Estimates, from a fitted model

Columns: ML-estimated highest optical phonon frequency [THz]; ML-estimated thermal conductivity λ [W/(cm K)]
VKAsHO$_{5}$ = 52.1 0.017
NaSi0.85Ge0.15 (C2/c) = 14.3 0.013
NaSb$_{8}$ = 5.25 0.079
Na$_{0.75}$VAg$_{0.25}$OF$_{4}$ = 29.0 0.010
ZnH6SO7 = 106 0.012
IrNa$_{2}$Dy$_{3}$Br$_{15}$ = 6.76 0.0060
CaN = 32.3 0.054
Pd$_{0.96}$Cu$_{0.04}$WO$_{4}$ = 26.8 0.059
Fe$_{2}$CaGe$_{2}$ = 8.54 0.057
InNaH$_{8}$N$_{4}$ = 99.8 0.029
FeY$_{2}$SrO$_{5}$ (Immm) = 21.9 0.021
IF$_{3}$ (P2$_{1}$/c) = 17.9 0.012
Hf$_{2}$Ge$_{0.4}$Sn$_{0.6}$ = 7.14 0.15
FSb$_{2}$ = 7.63 0.10
Cr3In4O15 = 29.0 0.058
Ge3 S9 Si1 Sr1 = 16.1 0.009
GaKS$_{2}$ = 11.8 0.028
K0.94Li0.06Si = 17.4 0.011
Co$_{0.9}$Rh$_{2.1}$O$_{4}$ = 19.0 0.09
Ta$_{2}$Zr$_{0.3}$Hf$_{0.7}$O$_{7}$ = 28.6 0.024
Sm2V4Co3O16 = 27.3 0.024
LiBr$_{0.9}$Cl$_{0.1}$ = 6.05 0.013
SnAlMgH = 30.5 0.055
Tl$_{5}$Sm$_{3}$ = 3.72 0.13